Estimates, from a fitted model

For each compound: ML-estimated band gap [eV]; ML-estimated temperature of fusion [kelvins]; ML-estimated room-temperature thermal conductivity [W/(m K)]; ML-estimated Debye temperature θ_D [kelvins]; ML-estimated highest zone-centre phonon frequency [cm⁻¹]
Ga2GePbS6 is 2.50 1071 1.0 235 444
SbP₀.₂₅As₀.₇₅O₄ is 3.83 899 1.9 280 1006
Fe₀.₇Zn₀.₃SiN₂ is 2.67 1857 9 686 971
Ni₃Cu₂Nd₄TeO₁₄ is 2.11 1778 2.4 418 684
Ca₀.₄₄Sr₁.₅₆O₃ is 4.21 1721 1.7 396 719
Sn₃Sr₃Na₄Se₈S₂ is 2.21 1076 0.71 208 293
NaBi3P2S10 (I41/a) is 1.71 969 0.68 211 544
Ge₇MoS₁₆ is 2.37 1022 3.3 235 472
CdZn₄SrSi₃S₁₂ is 3.39 1310 1.1 301 556
Yb₃La₃Ba₂S₁₁ is 2.14 1840 1.1 256 333
RbSc₀.₂₄Fe₀.₇₆Se₃O₈ is 2.59 885 1.6 267 877
ZnGdRbTe₃ is 2.04 1332 0.9 153 188
Ba₂.₅Li₂Cu₀.₅P₄O₁₄ is 3.47 1359 2.2 383 1253
La₂SrO₄ is 5.01 2278 1.9 364 549
Sn₀.₈₅Ge₀.₁₅Se is 0.86 901 0.77 188 200
Sb₂SnGe₂Se₆ is 0.83 838 0.58 202 234
Ru₂Na₃O₆ is 0.60 1246 3.5 405 661
V₆Tl₂Se₆ is 0.37 1444 1.5 214 289
Ge₀.₈TePb₀.₂ is 0.52 804 1.0 183 148
La₄Ge₃Se₆O₆ is 2.46 1381 1.5 259 666
Ba₂PBr is 1.81 1583 1.4 191 211
BiOI₀.₈Br₀.₂ is 1.72 912 0.9 151 470
Cd₅YbCs₂As₅ is 0.53 1191 1.2 182 195
Zn₀.₇₁₄Ga₀.₁₆₅₈Al₀.₀₂₉₂S (F4̄3m, cubic) is 3.43 1666 5.2 333 399